crystal; symmetry; system; functional; surface energy σ [J/m^2]
C2H9FeNO7P2; P-1, #2; (1 1 2) facet; ML-r²SCAN; 0.36
Sc2ZrPd; P4/mmm; (103) surface; ML-r²SCAN; 1.42
Rb2CuMnS4; Fddd; (010) surface; ML-r²SCAN+rVV10; 0.25
Nb-Ag-Au compound NbAgAu2; P4/mmm, #123; (0 0 1) facet; ML-r²SCAN; 1.13
BNi4Si; Pnma, #62; (1 1 0) facet; ML-r²SCAN; 2.21
BiO4Rb2Sb; C2, #5; (1 1 2) facet; ML-r²SCAN+rVV10; 0.38
Sc-Ru-In compound Sc3Ru2In3; P-62m, #189; (11-21) facet; ML-r²SCAN; 1.29
Cu2SnTe3; Imm2; (010) surface; ML-r²SCAN; 0.27
Li4ZrO4; Cmcm; (130) surface; ML-r²SCAN; 0.76
Ag-Zn compound Ag13Zn3; Amm2, #38; (0 0 1) facet; ML-r²SCAN; 0.95
Ge6OsPd; P-6m2; (0001) surface; ML-r²SCAN; 0.96
Zr3FeN; Cmcm; (100) surface; ML-r²SCAN; 2.04